Estimates from a network trained on simulations for real and hypothetical materials

| formula | method | rigid work of separation [J m⁻²] |
|---|---|---|
| monolayer SnSe on Co(10-10) | ML-r²SCAN+rVV10 | 2.59 |
| 1L PtSe2 supported on Al(100) | ML-r²SCAN+rVV10 | 0.62 |
| monolayer WSi2N4 on IrO2(110) | ML-r²SCAN+rVV10 | 0.55 |
| 1L SnSe2 supported on W(110) | ML-r²SCAN+rVV10 | 6.30 |
| 1L PtSe2 supported on 1T-TaSe2 | ML-r²SCAN+rVV10 | 0.29 |
| monolayer Bi2Se3 on Pd(100) | ML-r²SCAN+rVV10 | 2.35 |
| 1L BiOBr supported on NiTe2 | ML-r²SCAN+rVV10 | 0.24 |
| monolayer SnSe2 on CoSi2(110) | ML-r²SCAN+rVV10 | 3.51 |